CrTa3(PO4)6 [R3, rhombohedral]; ML-hybrid DFT (HSE06); electronic dielectric constant 2.95
MnTi2S6 [P-3m1]; ML-r2SCAN+U+rVV10 and HSE06; electronic dielectric constant 13.4
MgTeSe4 [C2/c, monoclinic]; ML-r2SCANh; electronic dielectric constant 9.5
Cs3Ta6MoO16F7 [I-4m2, tetragonal]; ML-hybrid DFT (HSE06); electronic dielectric constant 3.28
Rb2TiF6 [P42/mnm]; ML-hybrid DFT (HSE06); electronic dielectric constant 2.04
Ba5Hf4Si9SnO33 [P-1, triclinic]; ML-hybrid DFT (HSE06); electronic dielectric constant 2.97
In5Ge2P6S5 [P6_322, hexagonal]; ML-r2SCAN and r2SCAN+rVV10; electronic dielectric constant 9.0
MgCe2Te4 [C2/m, monoclinic]; ML-r2SCAN and r2SCAN+rVV10; electronic dielectric constant 8.0
ZrCo2(PO4)2 [P2_1/c, monoclinic]; ML-hybrid DFT (HSE06); electronic dielectric constant 3.24
ordered Sr0.5Ca0.5O [I4_1/amd, tetragonal]; ML-DFT (r2SCAN); electronic dielectric constant 3.50
ThAgSbO [P4/nmm, tetragonal]; ML-DFT (r2SCAN); ε_elec from r2SCAN 14.4
CaMn(PO4)2 [C2/m]; ML-r2SCAN+U and HSE06; electronic dielectric constant 3.65